# Approximate values from a learned model for real and hypothetical materials

ML-r2SCAN+U predicts that Cs2MnCl4F2 [C2/m, no. 12] has a hole effective mass of 2.5 mₑ.
ML-r2SCAN meta-GGA predicts that Na2ZnPd2O6 [P1] has a hole effective mass of 5 mₑ.
ML-r2SCAN+rVV10 gives Cs2PtBi2Se6 [P4/mmm, no. 123] a hole effective mass of 0.7 mₑ.
ML-r2SCAN+rVV10 gives PbBi6PtI12 [R-3, no. 148] a hole effective mass of 1.7 mₑ.
ML-r2SCAN+rVV10 gives MgNbF10 [P-1, no. 2] a hole effective mass of 16 mₑ.
ML-r2SCAN+rVV10 predicts that C12H10Cl4O3 [P-1, no. 2] has a hole effective mass of 9 mₑ.
ML-r2SCAN meta-GGA gives Zn(H2SbSe2)2·H2Se [P21/c, no. 14] a hole effective mass of 1.5 mₑ.
ML-r2SCAN+rVV10 gives BiTi2O6 [P2, no. 3] a hole effective mass of 4 mₑ.
ML-r2SCAN+U+rVV10 predicts that TlCoInCl6 [C2, no. 5] has a hole effective mass of 2.2 mₑ.
ML-r2SCAN meta-GGA gives Tl2BaPu3O12 [P-1, no. 2] a hole effective mass of 9 mₑ.
ML-r2SCAN+U+rVV10 gives NiGe3H8CO5 [C2/c, no. 15] a hole effective mass of 3 mₑ.
ML-r2SCAN meta-GGA predicts that CuZnAuF6 [C2/c] has a hole effective mass of 9 mₑ.
ML-r2SCAN+rVV10 gives CeGaPt2Se7 [C2, no. 5] a hole effective mass of 5 mₑ.
ML-r2SCAN+U gives CaMnVF7 [C2/c, no. 15] a hole effective mass of 20 mₑ.
ML-r2SCAN+U predicts that Ni3Ga4V6O24 [P-1] has a hole effective mass of 10 mₑ.
ML-r2SCAN meta-GGA gives YCuOS [Pmmn, no. 59] a hole effective mass of 1.2 mₑ.
ML-r2SCAN+rVV10 gives La2CuScS5 [Pnma] a hole effective mass of 1.3 mₑ.
ML-r2SCAN+rVV10 predicts that C6H6BrN5 [P21, no. 4] has a hole effective mass of 8 mₑ.
ML-HSE06 + SOC predicts that Ag2HgGeTeSe3 [Cm, no. 8] has a hole effective mass of 0.5 mₑ.
ML-r2SCAN+rVV10 gives RaSe [Fm-3m, no. 225] a hole effective mass of 0.9 mₑ.
ML-r2SCAN+rVV10 predicts that C19H12N2O2S [P-1, no. 2] has a hole effective mass of 8 mₑ.
ML-r2SCAN+U gives Zn3Sb(SiO4)4 [Pm, no. 6] a hole effective mass of 6 mₑ.
ML-r2SCAN meta-GGA gives Li2Sr2CeS5 [C2/m] a hole effective mass of 1.8 mₑ.
ML-r2SCAN+U gives ZnLa2Fe2O7 [I4/mmm] a hole effective mass of 1.1 mₑ.